Values estimated by a neural network for real and hypothetical materials.

amorphous As21Ge22Se41Sb16 by ML-r²SCAN+D3 (remark: a learned potential made the glass) -> energy of formation (E_form) -0.07 eV atom⁻¹
LaCuOSe(102) [P4/nmm]/GeSe(100) [Pnma] interface by ML-r²SCAN+rVV10 with HSE06 band edges -> valence band offset ΔEv (positive if lower in GeSe) 0.16 eV